Estimates, from a fitted model

For each compound: ML-estimated modulus of rigidity [GPa]; ML-estimated incompressibility [GPa]
Cr0.7V1.3S3 52, 80
InNiTeHO4 35.8, 79
CsZnF3 23.0, 43
Sm2BaAl2O7 99, 160
Ir4Pb5 38.7, 120
Mg1.98Sn0.55Cd0.02Si0.44Bi0.01 38.3, 47
Pr3Ta9VPO31 80, 180
Ti4GaO3 90, 190
Rb3Ta5O14 65, 120
PrPt3 64, 170
Te0.97Se0.03 15.7, 20
NiP2O6 51, 80
La3NO3 (No. 62) 46.3, 90
Rb3SiH3O5 13.6, 30
Tl2SnTe3 (Pnma) 10.9, 20
CaTe2W 25.6, 48